Formula, Symmetry, Case, Theory, Remark, Result
"a-Zr–La–Ti–O (19.6 at.% Zr, 10.2 at.% La, 5.3 at.% Ti and 65 at.% O)", -, -, ML-r2SCAN+rVV10, a learned potential made the glass, formation energy -3.67 eV/atom
Gd2Ni2In, Cmmm, (010) surface, ML-RPBE, -, adsorption energy of H by RPBE -0.60 eV
In6WO12, R-3, Mn at the In position, ML-DD-RSH-CAM, further charges may be stable, transition level above valence band (0/-1) 3.17 eV
VB(010)/AgSbF6(110) stack, -, -, ML-r2SCAN+rVV10 with HSE06 band edges, this method failed a lab check, electron barrier 0.23 eV
Tl2W3MoO12, C2/m, -, ML-r2SCAN+U and HSE06, -, electronic permittivity 6.06
"Zr3Ni on HfO2, with 7 interfacial O atoms per nm²", -, -, ML-r2SCAN meta-GGA, a learned potential made the glass, unrelaxed work of separation 3.42 J/m²
Al0.1875Ga0.8125P/CdS heterojunction on a (001) GaAs substrate, -, -, ML-HSE06+SOC, this method failed a lab check, electron barrier from the first layer into the second -0.66 eV
Hf3Rh4P4 (114), Immm, -, ML-r2SCAN meta-GGA, -, work function 4.33 eV
Hf2S, P-3m1, -, ML-PBEsol+SOC, -, resistivity at 300 K 24.2 μΩ cm
ScRh3B, Pm-3m, -, ML-r2SCAN meta-GGA, -, resistivity at 300 K 25.7 μΩ cm
KNi3GaTa3O12, R-3, (13-41) surface, ML-r2SCAN meta-GGA, -, surface energy 0.87 J/m²
K4RuO4 (001), I4/m, -, ML-r2SCAN meta-GGA, -, ionization potential 2.28 eV